According to ML-r2SCAN+rVV10, SnMnSe4 (P2/m, monoclinic) has a bulk modulus K of 33.4 GPa. At the ML model of a dielectric-dependent hybrid + SOC level, β-Al1.25In0.25Ga0.5O3/β-Al0.75In0.25GaO3 on β-AlGaO3(010) (remark: this method failed a lab check) shows an Ec(second layer) - Ec(first layer) of -0.24 eV. According to ML-r2SCAN with HSE06 band edges, the SiGe (110)–YRh5 interface (remark: this method failed a lab check) has a barrier height ΦBn of 0.75 eV. According to ML-hybrid DFT (HSE06), an Y interstitial defect in Pt2MgBaO6 (C2/m, monoclinic) (remark: further charges may be stable) has an acceptor level (-/0) above Ev of 2.58 eV. According to ML-r2SCAN+rVV10, Sn3Ge2PbSe6 (C2, monoclinic) (temperature: 300) has an average lattice thermal conductivity κL at room temperature without isotope scattering (Boltzmann transport equation, r2SCAN) of 0.83 W m⁻¹ K⁻¹. At the ML-DFT (r2SCAN) level, Ru7Zn4Mn (P-3, trigonal) shows a shear modulus μ of 89 GPa. According to ML-r2SCAN+rVV10 with HSE06 band edges, the Rb vacancy in HgRb2Se2 (I4/mmm, tetragonal) (remark: further charges may be stable) has an acceptor level (-/0) above Ev of 0.89 eV. According to ML-r2SCAN and r2SCAN+rVV10, BaSi2Te3O (Fm-3m, cubic) has an optical dielectric constant of 6.30. According to ML-DFT (r2SCAN), the (11-2) surface of SrMg2Ga2N4 (Cm) has an ionization potential of 3.86 eV. At the ML-r2SCAN+U level, H2Fe2O3 (Cmmm) shows a bulk modulus K of 107 GPa. According to ML-r2SCAN+rVV10 with HSE06 band edges, monolayer GaTe contacted by Bi (01-12) (remark: this method failed a lab check) has a barrier height ΦBn of 0.59 eV. At the ML-r2SCAN with HSE06's shift level, amorphous Ge48Sb21Se31 (remark: a learned potential made the glass; this method failed a lab check) shows a predicted Tauc gap of 0.42 eV.